Estimated by a model fitted to DFT

With ML-r²SCAN+rVV10, we obtain for Im-3m K (111) on a P4/mmm CuAu (101) substrate an interfacial work of separation of 1.27 J m⁻².
Calculations on Cu(111) on OsO2(101) (rutile structure) with ML-r²SCAN+rVV10 (remark: this method has passed no lab check, and failed one on pairs that react) yield an interfacial work of separation of 1.84 J m⁻².
Calculations on Fd-3m SrPd2 (110) on a P3221 SiO2 (01-11) substrate with ML-r²SCAN+rVV10 (remark: this method failed a lab check: work of separation) yield an interfacial work of separation of 1.77 J m⁻².
With ML-r²SCAN+rVV10, we obtain for I4/mmm HfH2 (101) on a P-62m TaN (10-10) substrate an interfacial work of separation of 3.55 J m⁻².
With ML-r²SCAN+rVV10, we obtain for Pm-3m TmAu (100) on a P21/m TaS3 (10-1) substrate an interfacial work of separation of 2.61 J m⁻².
Calculations on Fm-3m Pt (100) on a Pnma LaInO3 (001) substrate with ML-r²SCAN+rVV10 (remark: this method failed a lab check: work of separation) yield an interfacial work of separation of 2 J m⁻².
With ML-r²SCAN+rVV10, we obtain for Pm-3m TbHg (111) on a P4/nmm SmSF (001) substrate (remark: this method failed a lab check: work of separation) an interfacial work of separation of 2.06 J m⁻².
With ML-r²SCAN+rVV10, we obtain for Pm-3m BaSnO3(110) on Pa-3 RuSe2(100) an interfacial work of separation of 1.05 J m⁻².
Calculations on Im-3m Mo (111) on a P63mc CdSe (0001)A substrate with ML-r²SCAN+rVV10 (remark: this method failed a lab check: work of separation) yield an interfacial work of separation of 2.32 J m⁻².
With ML-r²SCAN+rVV10, we obtain for Pnma Ru4Si3 (010) on a C2/c BiO2 (100) substrate (remark: this method failed a lab check: work of separation) an interfacial work of separation of 1.25 J m⁻².
Calculations on Im-3m Nb (100) on a Pm-3m Sr3BiN (100) substrate with ML-r²SCAN+rVV10 (remark: this method failed a lab check: work of separation) yield an interfacial work of separation of 1.57 J m⁻².
Calculations on Pmmn RuB2 (110) on a Pnma PdSi (111) substrate with ML-r²SCAN+rVV10 yield an interfacial work of separation of 3.25 J m⁻².
Calculations on Pm-3n V3Ge (110) on a P63/mmc Ru (10-11) substrate with ML-r²SCAN+rVV10 yield an interfacial work of separation of 5.82 J m⁻².
With ML-r²SCAN+rVV10, we obtain for Fm-3m TiC (100) on a P4/nmm PaAs2 (001) substrate an interfacial work of separation of 1.13 J m⁻².
With ML-r²SCAN+rVV10, we obtain for P42/mnm MnF2 (100) on a Pnma SrCaSn (100) substrate an interfacial work of separation of 1.52 J m⁻².
With ML-r²SCAN+rVV10, we obtain for LaGaO3 (010) (orthorhombic perovskite structure) covered by Cu (001) (remark: this method failed a lab check: a work of adhesion's change between two substrates) an interfacial work of separation of 1.93 J m⁻².